Estimates for ideal, clean interfaces

1. trigonal TiTe2(0001) on tetragonal YPO4(110): ML-predicted r2SCAN+rVV10 (remark: this method failed a lab check: work of separation) work of separation W_sep 0.23 J/m2
2. α-V2C(010) on hexagonal NbB2(10-11): ML-predicted r2SCAN+rVV10 work of separation W_sep 4 J/m2
3. orthorhombic VB(111) on AlB2-type YSi2(11-20): ML-predicted r2SCAN+rVV10 work of separation W_sep 2.65 J/m2
4. fcc Pt(110) on fcc Rh(111): ML-predicted r2SCAN+rVV10 work of separation W_sep 4.13 J/m2
5. orthorhombic TlF(100) on monoclinic HgCdO2(11-1): ML-predicted r2SCAN+rVV10 work of separation W_sep 0.44 J/m2
6. cubic PdCu3(100) on kesterite Cu2ZnGeTe4(001): ML-predicted r2SCAN+rVV10 (remark: this method failed a lab check: work of separation) work of separation W_sep 1.92 J/m2
7. P63/mcm Nb5N6(10-10) on P42/nmc HfO2(100): ML-predicted r2SCAN+rVV10 (remark: this method failed a lab check: work of separation) work of separation W_sep 2.45 J/m2
8. hexagonal Tm(0001) on orthorhombic FeAl3Si2(110): ML-predicted r2SCAN+rVV10 work of separation W_sep 3.14 J/m2
9. fcc Co(100) on orthorhombic Pd7Se4(010): ML-predicted r2SCAN+rVV10 work of separation W_sep 2.83 J/m2
10. cubic ZrN(100) on tetragonal NbP(103): ML-predicted r2SCAN+rVV10 work of separation W_sep 2.04 J/m2
11. anti-bixbyite Mg3P2(110) on half-Heusler TaRuSb(110): ML-predicted r2SCAN+rVV10 work of separation W_sep 2.13 J/m2
12. hexagonal Nb3Te4(10-10) on monoclinic SrSiO3(11-1): ML-predicted r2SCAN+rVV10 (remark: this method failed a lab check: work of separation) work of separation W_sep 0.84 J/m2
13. bcc Na(110) on cubic Co2MnGa(110): ML-predicted r2SCAN+rVV10 work of separation W_sep 1.44 J/m2
14. TiSi2(010) (Cmcm) on antiperovskite K3AuO(100): ML-predicted r2SCAN+rVV10 (remark: this method failed a lab check: work of separation) work of separation W_sep 1.03 J/m2
15. rhombohedral Sr2NI(10-14) on cubic TiNiSn(110): ML-predicted r2SCAN+rVV10 work of separation W_sep 1.35 J/m2
16. Immm V3B4(001) on C2/c SnNb2O6(001): ML-predicted r2SCAN+rVV10 (remark: this method failed a lab check: work of separation) work of separation W_sep 2.16 J/m2